According to ML-r2SCAN+rVV10 with HSE06 band edges, TiS3(10-1) on CuInSe2(110) has a valence offset (film less substrate) of -0.12 eV.

According to ML-r2SCAN+rVV10 with HSE06 band edges, AgInSe2(110) on LaYO3(100) has a valence offset (film less substrate) of 1.69 eV.

At the ML-r2SCAN+rVV10 with HSE06 band edges level, LaYO3(100) on SrF2(110) shows a valence offset (film less substrate) of 3.55 eV.

According to ML-r2SCAN+rVV10 with HSE06 band edges, R-3c ScBO3(10-11) on R-3m CaSN2(01-12) has a valence offset (film less substrate) of -2.26 eV.

According to ML-r2SCAN+rVV10 with HSE06 band edges, P63/mmc MoSe2(0001) on Pnma GdScO3(100) (remark: 4f levels left out) has a valence offset (film less substrate) of 1.58 eV.

According to ML-r2SCAN+rVV10 with HSE06 band edges, R-3c AlF3(0001) on I-42d CdSiAs2(101) has a valence offset (film less substrate) of -6.80 eV.

At the ML-r2SCAN+rVV10 with HSE06 band edges level, SrTe(100) on V2O5(001) shows a valence offset (film less substrate) of 2.53 eV.

According to ML-r2SCAN+rVV10 with HSE06 band edges, Fm-3m CaS(100) on Fm-3m SnTe(100) has a valence offset (film less substrate) of -2.09 eV.

According to ML-r2SCAN+rVV10 with HSE06 band edges, KAs(010) on monoclinic ZrO2(11-1) has a valence offset (film less substrate) of 4.19 eV.

At the ML-r2SCAN+rVV10 with HSE06 band edges level, Mg2Si(110) on HgCdO2(11-1) shows a valence offset (film less substrate) of 1.83 eV.

At the ML-r2SCAN+rVV10 with HSE06 band edges level, ScVO4(101) on CuScS2(11-20) shows a valence offset (film less substrate) of -3.34 eV.

At the ML-r2SCAN+rVV10 with HSE06 band edges level, CdAs2(100) on Si(111) shows a valence offset (film less substrate) of -0.25 eV.